Machine-learning estimates, not calculations

estimated r2SCAN+rVV10 gives hexagonal Ti(0001) with a D022 NbGa3(101) overlayer an ideal work of separation (W_sep) of 4 J m-2.
estimated r2SCAN+rVV10 predicts that cubic Si(100) with a hexagonal Ru(0001) overlayer (remark: this method failed a lab check: work of separation) has an ideal work of separation (W_sep) of 3.64 J m-2.
estimated r2SCAN+rVV10 gives cubic HfPdSn(100) with a cubic RbCaF3(100) overlayer an ideal work of separation (W_sep) of 0.94 J m-2.
estimated r2SCAN+rVV10 gives zircon-type HfSiO4(101) with an orthorhombic KAuO2(011) overlayer an ideal work of separation (W_sep) of 0.99 J m-2.
estimated r2SCAN+rVV10 gives the Cu3Au(111)/CrB-structured TaB(101) interface (remark: this method has passed no lab check, and failed one on pairs that react) a separation work of 3.47 J m-2.
estimated r2SCAN+rVV10 gives Fm-3m LaH2(111) on P-3m1 Zr5Te6(10-10) an ideal work of separation (W_sep) of 1.5 J m-2.
estimated r2SCAN+rVV10 predicts that Pm-3n W(110) on Fm-3m Ag(110) has an ideal work of separation (W_sep) of 3.19 J m-2.
estimated r2SCAN+rVV10 gives cubic FeNi3(111) with a hexagonal Hf3Al3C5(0001) overlayer an ideal work of separation (W_sep) of 3.73 J m-2.
estimated r2SCAN+rVV10 predicts that rhombohedral ScAlCO(01-12) with a tetragonal Ta2Se(001) overlayer (remark: this method failed a lab check: work of separation) has an ideal work of separation (W_sep) of 0.55 J m-2.
estimated r2SCAN+rVV10 predicts that the Cu(111)/aluminium diboride-structured YB2(10−11) interface (remark: this method has passed no lab check, and failed one on pairs that react) has a separation work of 2.78 J m-2.
estimated r2SCAN+rVV10 predicts that cubic LaPd3(100) with a tetragonal Zr2Si(001) overlayer has an ideal work of separation (W_sep) of 4.48 J m-2.
estimated r2SCAN+rVV10 predicts that orthorhombic CaNb2O4(010) with a fcc Au(111) overlayer (remark: this method failed a lab check: work of separation) has an ideal work of separation (W_sep) of 1.53 J m-2.
estimated r2SCAN+rVV10 predicts that orthorhombic RuGa2(001) with an orthorhombic CuTe(001) overlayer (remark: this method failed a lab check: work of separation) has an ideal work of separation (W_sep) of 1.05 J m-2.
estimated r2SCAN+rVV10 predicts that cubic CdF2(111) with a trigonal Ti6O(0001) overlayer (remark: this method failed a lab check: work of separation) has an ideal work of separation (W_sep) of 3.34 J m-2.
estimated r2SCAN+rVV10 gives C40 TaGe2(0001) with a C40 NbGe2(0001) overlayer an ideal work of separation (W_sep) of 4.15 J m-2.
estimated r2SCAN+rVV10 gives orthorhombic ZrPtGe(001) with a tetragonal CuAu(101) overlayer an ideal work of separation (W_sep) of 2.76 J m-2.
estimated r2SCAN+rVV10 gives tetragonal ZrO2(001) with a rhombohedral BaTiF6(10-10) overlayer an ideal work of separation (W_sep) of 1.16 J m-2.
estimated r2SCAN+rVV10 predicts that α-V3S(110) with a cubic LaTe(100) overlayer has an ideal work of separation (W_sep) of 1.38 J m-2.
estimated r2SCAN+rVV10 predicts that α-Ta(110) with a tetragonal NbTe4(110) overlayer has an ideal work of separation (W_sep) of 2.57 J m-2.
estimated r2SCAN+rVV10 predicts that triclinic HfZrO4(001) [baddeleyite (001)] with a cubic Cu3TaSe4(100) overlayer has an ideal work of separation (W_sep) of 0.63 J m-2.
estimated r2SCAN+rVV10 predicts that cubic AlSb(110) with a monoclinic Ir4Si5(10-1) overlayer (remark: this method failed a lab check: work of separation) has an ideal work of separation (W_sep) of 1.53 J m-2.
estimated r2SCAN+rVV10 gives P63/mmc BaNiO3(10-10) on R-3m RbTmS2(10-14) an ideal work of separation (W_sep) of 0.58 J m-2.
estimated r2SCAN+rVV10 predicts that P42/mnm V8N(100) on Pm-3m BaSnO3(110) (remark: this method failed a lab check: work of separation) has an ideal work of separation (W_sep) of 4.13 J m-2.
estimated r2SCAN+rVV10 predicts that cubic Laves phase YNi2(111) with a cubic CoSi(110) overlayer has an ideal work of separation (W_sep) of 3.75 J m-2.